## (Ho,Y)O_x-inserted amorphous SiO2/HfO2 (inserted cations: 75% Ho, 25% Y)
ML-r²SCAN results
remark: a learned potential made the glass; this method failed a lab check; the HfO2 is largely crystalline
change in threshold voltage: -0.352 V

## a-SiO2/a-HfO2 (Y oxide layer)
ML-r²SCAN results
remark: a learned potential made the glass; this method failed a lab check; the HfO2 is largely crystalline
change in threshold voltage: -0.389 V